Estimates from a network trained on simulations (not calculations).

Task: estimate the ML-DFT (r2SCAN) result for InNi₂Tm₄Ge₄ (space group C2/m).
Answer: ε2^inter(5 eV) 9.4